Ga(010) in contact with Ti-terminated PbTiO3(100) (tetragonal perovskite structure); ML-r2SCAN+rVV10 with HSE06 band edges; Schottky barrier height for electrons: 0.82 eV
Mg-Al-P glass (33 at.% Al and 5 at.% P, balance Mg); ML-DFT-r2SCAN (remark: a learned potential made the glass; the modulus is about 15% above a fully relaxed glass's); elastic modulus: 53 GPa